# Output of a DFT surrogate for known or invented materials (not calculations)

According to ML-r2SCAN+rVV10, tetragonal TlVS2 [P-4m2] (remark: without LO-TO splitting) has a highest optical phonon frequency at Γ of 384 cm^-1.
According to ML-r2SCAN, triclinic BaAlGe5O2N7 [P1] (evaluated at temperature T = 300 K) has a monoisotopic lattice thermal conductivity of 4.8 W m-1 K-1.
According to ML-r2SCAN, the (0001) face of rhombohedral FeNi3 [R3m] has a work function φ of 4.90 eV.
At the ML-r2SCAN level, K3NdV2O8 [P21/m] shows an electron effective mass of 4.7 m₀.
According to ML-GW (G₀W₀@r2SCAN), triclinic Zn9Cd3Te2Se4S6 [P1] has an estimated bandgap energy of 2.56 eV.
According to ML-r2SCAN with HSE06 band edges, Zr6FeAl2 on ZnO(000-1) (remark: this method failed a lab check) has a ΦBn of -0.12 eV.
According to ML-r2SCAN+rVV10 with HSE06 band edges, the CuZn(110)–GeO2(0001) (quartz structure) interface has a ΦBn of 0.50 eV.
According to ML-r2SCAN+rVV10, Zn2TeSe [Pna21] has a shear modulus G of 27.1 GPa.